{"formula": "hexagonal Ba-Ru-Au compound BaRuAu", "sg": "P-62m, No. 189", "case": "interchange of one Ru atom and one Ba atom, charge: 0", "xc": "ML-r²SCAN", "total energy change on exchanging the positions of two nearby atoms [eV]": 3.83}
{"formula": "tetragonal Bi2TeWS6", "sg": "I4cm, No. 108", "xc": "ML-r2SCAN and r2SCAN+rVV10", "optical permittivity ε_opt": 12.8}
{"formula": "monoclinic indium gallium arsenide (In4GaAs5)", "sg": "P21, No. 4", "xc": "ML-HSE06", "estimated bandgap energy [eV]": 0.62}
{"formula": "orthorhombic Sr4Ca6As5Br2F3", "sg": "Pmmn, No. 59", "xc": "ML-r²SCAN", "conduction-band effective mass [m₀]": 0.44}
{"formula": "orthorhombic magnesium germanide (Mg5Ge2)", "sg": "Ibam, No. 72", "case": "neutral V_Ge defect, Ge-rich regime", "xc": "ML-r²SCAN", "energy of formation [eV]": 1.78}
{"formula": "tetragonal magnesium tin oxide (Mg4SnO5)", "sg": "P4mm, No. 99", "case": "(113) facet", "xc": "ML-r²SCAN", "energy of oxygen adsorption with the regularized-restored SCAN (r²SCAN) functional [eV]": 0.67}
{"formula": "cubic PbTiO3 (100) deposited on WSe2 (0001)", "xc": "ML-r2SCAN+rVV10", "remark": "this method failed a lab check", "work of separation W_sep [J/m^2]": 0.50}
{"formula": "Ac2O3", "sg": "P-3m1", "xc": "ML-r2SCAN+rVV10", "ΔE_f [eV per atom]": -3.66}
{"formula": "hexagonal nickel bismuth arsenide (NiBiAs)", "sg": "P63/mmc, No. 194", "xc": "ML-r²SCAN", "estimated bandgap energy [eV]": 0.00}
{"formula": "monoclinic SrSiNi3MoO9", "sg": "P21/c, No. 14", "xc": "ML-r2SCAN+rVV10", "bulk modulus B [GPa]": 111}
{"formula": "hexagonal potassium sodium bismuth phosphide (K4Na2BiP)", "sg": "P-6m2, No. 187", "case": "(20-21) facet, from the bulk band edges", "xc": "ML-HSE06", "E_vac − E_VBM [eV]": 2.32}
{"formula": "amorphous As7Ti55Ge38", "xc": "ML-r²SCAN", "remark": "a learned potential made the glass", "static relative permittivity ε_r": 17.7}